Machine-learning estimates.

With ML-r2SCAN with HSE06 band edges, we obtain for Hf4CuSi4 on InAs(001) (remark: this method failed a lab check) a Schottky barrier height for electrons of -0.4 eV.

With ML-r2SCAN with HSE06 band edges, we obtain for InP3 on ZnO(000-1) (remark: this method failed a lab check) a Schottky barrier height for electrons of 0.1 eV.

Calculations on YIr on SiGe(110) with ML-r2SCAN with HSE06 band edges (remark: this method failed a lab check) yield a Schottky barrier height for electrons of 0.6 eV.

With ML-r2SCAN with HSE06 band edges, we obtain for Zr₂Si/β-Ga₂O₃ (100) (remark: this method failed a lab check) a Schottky barrier height for electrons of 0.1 eV.

Calculations on YPb₂/AlAs (110) with ML-r2SCAN with HSE06 band edges (remark: this method failed a lab check) yield a Schottky barrier height for electrons of 0.8 eV.

Calculations on V₅Si₃/GaAs (001) with ML-r2SCAN with HSE06 band edges (remark: this method failed a lab check) yield a Schottky barrier height for electrons of 0.6 eV.

Calculations on TiC/6H-SiC (0001) with ML-r2SCAN with HSE06 band edges (remark: this method failed a lab check) yield a Schottky barrier height for electrons of 0.9 eV.

With ML-r2SCAN with HSE06 band edges, we obtain for Nb₃Te/N-terminated diamond (110) (remark: this method failed a lab check) a Schottky barrier height for electrons of 2.7 eV.

Calculations on PdGe on O-terminated diamond(001) with ML-r2SCAN with HSE06 band edges (remark: this method failed a lab check) yield a Schottky barrier height for electrons of 3.2 eV.

Calculations on PtSn on β-Ga2O3(100) with ML-r2SCAN with HSE06 band edges (remark: this method failed a lab check) yield a Schottky barrier height for electrons of 0.6 eV.

With ML-r2SCAN with HSE06 band edges, we obtain for Ag₃In/GaN (0001) (remark: this method failed a lab check) a Schottky barrier height for electrons of 0.8 eV.

With ML-r2SCAN with HSE06 band edges, we obtain for RhSn₂/AlGaN₂ (0001̄) (remark: this method failed a lab check) a Schottky barrier height for electrons of 2.6 eV.

Calculations on YIr/InGaAs₂ (110) with ML-r2SCAN with HSE06 band edges (remark: this method failed a lab check) yield a Schottky barrier height for electrons of -0.2 eV.

With ML-r2SCAN with HSE06 band edges, we obtain for Ti₂Ga₃/CdTe (110) (remark: this method failed a lab check) a Schottky barrier height for electrons of 0.1 eV.

With ML-r2SCAN with HSE06 band edges, we obtain for ZrMo2 on ZnO(0001) (remark: this method failed a lab check) a Schottky barrier height for electrons of -0.3 eV.

With ML-r2SCAN with HSE06 band edges, we obtain for YZn/Si (110), with segregated Hf (remark: this method failed a lab check) a Schottky barrier height for electrons of 0.3 eV.

Calculations on PdSn/Si (110), with segregated Ti with ML-r2SCAN with HSE06 band edges (remark: this method failed a lab check) yield a Schottky barrier height for electrons of 0.5 eV.

Calculations on Pd3B on Ge(111) with ML-r2SCAN with HSE06 band edges (remark: this method failed a lab check) yield a Schottky barrier height for electrons of 0.7 eV.

With ML-r2SCAN with HSE06 band edges, we obtain for WRh₃/GaN (0001) (remark: this method failed a lab check) a Schottky barrier height for electrons of 1.6 eV.

Calculations on MgEr/AlGaN₂ (0001̄) with ML-r2SCAN with HSE06 band edges (remark: this method failed a lab check; 4f levels left out) yield a Schottky barrier height for electrons of 1.4 eV.

Calculations on NbCrN on GaN(0001) with ML-r2SCAN with HSE06 band edges (remark: this method failed a lab check) yield a Schottky barrier height for electrons of 0.7 eV.

With ML-r2SCAN with HSE06 band edges, we obtain for Be₄B/Ge (001) (remark: this method failed a lab check) a Schottky barrier height for electrons of 0.5 eV.

Calculations on HfN/6H-SiC (0001̄) with ML-r2SCAN with HSE06 band edges (remark: this method failed a lab check) yield a Schottky barrier height for electrons of 0.7 eV.

Calculations on IrGa on H-terminated diamond(110) with ML-r2SCAN with HSE06 band edges (remark: this method failed a lab check) yield a Schottky barrier height for electrons of 4.9 eV.